Properties predicted by machine learning for possibly hypothetical materials (not simulated directly).

a-Al39.1Mg7.4O28.3N25.1; ML-r²SCAN+rVV10 (remark: a learned potential made the glass); Young's modulus of elasticity: 185 GPa
CoAl(110)/Ta3N5(110) (pseudobrookite type); ML-r²SCAN+rVV10 with HSE06 band edges; Schottky barrier height for electrons: 0.39 eV
Cr(110)/SnO2(101) (rutile type); ML-r²SCAN+rVV10 with HSE06 band edges; Schottky barrier height for electrons: -0.37 eV
InAlP (31.25% In)/ZnSe heterojunction on a (001) GaAs substrate; ML-HSE06 + SOC (remark: this method failed a lab check); band offset CBM(ZnSe) − CBM(In0.3125Al0.6875P): 0.03 eV